Q: What does ML-r²SCAN+U+rVV10 give for NiIrCl5 (space group C2/c)?
A: The hole effective mass is 2.8 mₑ.

Q: What does an ML model of a calculation of effective masses (r²SCAN on HSE06's structure, without spin-orbit coupling) give for Tl2PoO5 (space group Cmcm, #63)?
A: The ⟨mh*⟩ is 1.4 mₑ.

Task: estimate the ML-r²SCAN+rVV10 result for NH4InCl4 (space group I41/a, #88).
Answer: hole effective mass 9 mₑ

Q: What does ML-r2SCAN meta-GGA give for Th2Ti4PtO14 (space group P21/c, #14)?
A: The hole effective mass is 4 mₑ.